ML-DFT (PBEsol) predicts that Co2MnPb (Fm-3m) has a bulk modulus K of 169 GPa.

ML-r2SCAN with HSE06 band edges gives a film of Fe₃Si on Ge(001) (remark: this method failed a lab check) a φBn of 0.53 eV.

ML-r2SCAN+U predicts that the (40-41) surface plane of Ba₆Mn₂Re₂NiC₄O₂₄ (No. 148) (from the bulk band edges) has a VBM depth below vacuum of 4.94 eV.

ML-r2SCAN+rVV10 gives a neutral vacancy on the sulfur sublattice in Zn₅SSe₄ (No. 119) (S-rich) an E_f of 3.92 eV.

ML-DFT (r2SCAN) predicts that Ni₂Cd₃Au (No. 227) has a bulk modulus K of 110 GPa.

ML-r2SCAN+rVV10 predicts that the (010) surface plane of BaSrCuAgO₄ (No. 13) has a WF of 4.29 eV.

ML-hybrid DFT (HSE06) gives the (001) surface plane of Ni₂OCl₂ (No. 141) (from the bulk band edges) a VBM depth below vacuum of 7.71 eV.

ML-HSE06 + spin-orbit coupling predicts that the junction between Cd₀.₂₅Zn₀.₇₅O and Al₀.₈₁₂₅Ga₀.₁₈₇₅N (substrate: AlN(0001)) (remark: this method failed a lab check) has a valence band step from Al₀.₈₁₂₅Ga₀.₁₈₇₅N to Cd₀.₂₅Zn₀.₇₅O of 0.92 eV.

ML-DFT (r2SCAN) predicts that SrPF5 (P42/n) (remark: without LO-TO splitting) has a highest-frequency Γ mode without LO–TO splitting of 743 cm-1.

ML-r2SCAN+rVV10 predicts that a VTe₂ contact to ML HfSe₂ has a work of adhesion W_adh for rigid separation of 0.27 J/m^2.

ML-r2SCAN+rVV10 gives C₆H₅N₃O₃ (No. 14) a predicted energy gap of 2.36 eV.

ML-DFT (r2SCAN) gives the Hg impurity in HCP Co at T = 600 K a grain boundary segregation free energy of -0.63 eV.